{"compound": "monoclinic SbOI₂Cl(001) surface", "space_group": "Cm", "method": "ML-r2SCAN+rVV10", "surface energy [J/m²]": 0.11}
{"compound": "tetragonal RhCuCaF₆(110) surface", "space_group": "P4₂nm", "system": "from the bulk band edges", "method": "ML-DFT (r2SCAN)", "ionization potential [eV]": 5.24}
{"compound": "IrGa in contact with GaAs (001)", "method": "ML-r2SCAN with HSE06 band edges", "remark": "this method failed a lab check", "electron barrier [eV]": 0.65}
{"compound": "Ni5Rh2", "space_group": "C2/c", "method": "ML-DFT (r2SCAN)", "bulk modulus [GPa]": 219}
{"compound": "amorphous Sn₀.₅₁Al₀.₄₉O₁.₄₅₇N₀.₁₉₉", "method": "ML-DFT (r2SCAN)", "remark": "a learned potential made the glass", "static dielectric constant": 13.4}
{"compound": "hexagonal Re₇Mo", "space_group": "P6̄m2", "method": "ML-DFT (r2SCAN)", "resistivity at 300 K [μΩ cm]": 14.3}
{"compound": "amorphous Al₈₁Ta₁₉ (density 2.102 g/cm³)", "method": "ML-r2SCAN+rVV10", "remark": "a learned potential made the glass", "formation energy [eV/atom]": 0.13}
{"compound": "FeC₂N₂S₂ homobilayer", "method": "ML-r2SCAN+rVV10", "remark": "this method failed a lab check", "work of separation [J/m²]": 0.217}